Surrogate-model predictions

[ML-estimated r2SCAN+rVV10] rhombohedral Ga2O3 (01-12) on cubic BeSe (100): work of separation = 1.96 J/m²
[ML-estimated r2SCAN+rVV10] tetragonal TiAl3 (001) on cubic LaP (100) (remark: this method failed a lab check: work of separation): work of separation = 1.68 J/m²
[ML-estimated r2SCAN+rVV10] orthorhombic Ti6Ge5 (010) on orthorhombic InI (001) (remark: this method failed a lab check: work of separation): work of separation = 1.09 J/m²
[ML-estimated r2SCAN+rVV10] P4/mbm Mo3B2(201) on R-3m B6As(10-11) (remark: this method failed a lab check: work of separation): work of separation = 3.39 J/m²
[ML-estimated r2SCAN+rVV10] P-31m Ta2N(0001) on Fm-3m PbTe(111) (remark: this method failed a lab check: work of separation): work of separation = 2.44 J/m²
[ML-estimated r2SCAN+rVV10] cubic YB6 (111) on orthorhombic Zr3AlN (001): work of separation = 2.49 J/m²
[ML-estimated r2SCAN+rVV10] Fd-3m LaMg2(110) on Fm-3m ErAs(100): work of separation = 1.54 J/m²
[ML-estimated r2SCAN+rVV10] orthorhombic V3B4 (110) on hexagonal Tm (0001): work of separation = 3.87 J/m²